ML estimates for possibly hypothetical materials:

Ni2Si–F-terminated diamond(111) interface by ML-DFT-r2SCAN => interface energy -3.62 J/m²
Ta3B4–ZnO(0001) interface by ML-DFT-r2SCAN => interface energy -0.79 J/m²
TiGe2–ZnSe(110) interface by ML-DFT-r2SCAN => interface energy 0.82 J/m²
CrB on SiGe(001) by ML-DFT-r2SCAN => interface energy 1.90 J/m²
Sc–GaN(10-10) interface by ML-DFT-r2SCAN => interface energy -4.48 J/m²
AuSb2–Si(111) interface by ML-DFT-r2SCAN => interface energy 0.59 J/m²
HfAl3–InGaAs2(110) interface by ML-DFT-r2SCAN => interface energy 0.95 J/m²
YPt3 on GaSb(001) by ML-DFT-r2SCAN => interface energy 0.11 J/m²
ZrCr2–Si(001) interface by ML-DFT-r2SCAN => interface energy -0.16 J/m²
Nb3Ir–GaN(0001) interface by ML-DFT-r2SCAN => interface energy 1.10 J/m²
Ni3Ge on Ga2AsSb(001) by ML-DFT-r2SCAN => interface energy 0.90 J/m²
YB12 on Ge(110) by ML-DFT-r2SCAN => interface energy 1.47 J/m²
TiSi–SiGe(001) interface by ML-DFT-r2SCAN => interface energy 1.53 J/m²
PtGe on GaAs(110) by ML-DFT-r2SCAN => interface energy 0.75 J/m²
ScGe–InGaAs2(001) interface by ML-DFT-r2SCAN => interface energy -0.30 J/m²
Re2P on c-BN(110) by ML-DFT-r2SCAN => interface energy 3.92 J/m²